Crystal; Space group; Method; Result
BaCaAc2Se4; P2/m; ML-r²SCAN+rVV10; Im ε_inter at ħω = 5 eV 5.25
AuMg; Pm-3m; ML-r2SCAN; solar absorptance at zero transmittance 14.7 %